ML estimates for possibly hypothetical materials.

With ML-r2SCAN+rVV10, we obtain for the (010) surface of La2Se3 (space group Fddd) an IP of 5.28 eV.